ML-r²SCAN+rVV10 with HSE06 band edges predicts that the K2Se(111) [Fm-3m]/NiF2(101) [P4_2/mnm] heterointerface has a valence band step from NiF2 to K2Se of 3.26 eV.

ML-r²SCAN+rVV10 with HSE06 band edges predicts that the AlGaAs2(112) [P-4m2] [zincblende (110)]/HfO2(111) [Fm-3m] heterointerface has a valence band step from HfO2 to AlGaAs2 of 3.35 eV.

ML-r²SCAN+rVV10 with HSE06 band edges gives the SrTe(100) [Fm-3m]/Ga2O3(100) [C2/m] heterointerface a valence band step from Ga2O3 to SrTe of 3.23 eV.

ML-r²SCAN+rVV10 with HSE06 band edges predicts that the Na2Se(110) [Fm-3m]/BaSnO3(100) [Pm-3m] heterointerface has a valence band step from BaSnO3 to Na2Se of 1.66 eV.